Surrogate-model predictions

Within ML-r²SCAN+rVV10, thorium mononitride (100) on Sr3BiN(110) (remark: this method failed a lab check: work of separation) is found to have a W_sep of 0.63 J m⁻².
Within ML-r²SCAN+rVV10, yttrium dihydride (111) on silver pertechnetate (101) (remark: this method failed a lab check: work of separation) is found to have a W_sep of 3.05 J m⁻².
Cmc21 Ge2ON2(110) on P-3m1 MgBr2(0001) was studied in ML-r²SCAN+rVV10, where its W_sep equals 0.21 J m⁻².
Within ML-r²SCAN+rVV10, hexagonal niobium nitride (10-10) on tantalum nitride (10-11) [P-62m] is found to have a W_sep of 2.08 J m⁻².
copper diselenide (101) on cubic cadmium selenide (110) was studied in ML-r²SCAN+rVV10 (remark: this method failed a lab check: work of separation), where its W_sep equals 0.37 J m⁻².
Pmmn RuB2(110) on Im-3m K(100) was studied in ML-r²SCAN+rVV10, where its W_sep equals 1.35 J m⁻².
Within ML-r²SCAN+rVV10, tantalum diantimonide (001) on Zr2Ni(110) is found to have a W_sep of 3.32 J m⁻².
Within ML-r²SCAN+rVV10, P63/mmc NbSe2(0001) on Cmcm HfTe5(010) is found to have a W_sep of 0.23 J m⁻².
a film of strontium(111) on dinickel boride (112) was studied in ML-r²SCAN+rVV10 (remark: this method has passed no lab check, and failed one on pairs that react), where its W_sep equals 2.64 J m⁻².
Pm-3m NiAl(110) on P6/mmm LaZn5(10-10) was studied in ML-r²SCAN+rVV10, where its W_sep equals 2.31 J m⁻².
P6/mmm LaCu2(10-11) on P6/mmm ScB2(0001) was studied in ML-r²SCAN+rVV10, where its W_sep equals 4.36 J m⁻².
P213 CoSi(110) on Fm-3m LiI(100) was studied in ML-r²SCAN+rVV10 (remark: this method failed a lab check: work of separation), where its W_sep equals 0.34 J m⁻².
a film of lithium(110) on Al-ended vanadium aluminum carbide (0001) was studied in ML-r²SCAN+rVV10 (remark: this method has passed no lab check, and failed one on pairs that react), where its W_sep equals 1.82 J m⁻².
P4/mbm YB4(001) on P63/mmc Ru(0001) was studied in ML-r²SCAN+rVV10, where its W_sep equals 3.27 J m⁻².
Within ML-r²SCAN+rVV10, TiIr3(100) on tungsten carbide (10-11) is found to have a W_sep of 5.43 J m⁻².
Within ML-r²SCAN+rVV10, Pm-3m NdCd(100) on Fm-3m LiI(100) (remark: this method failed a lab check: work of separation) is found to have a W_sep of 0.53 J m⁻².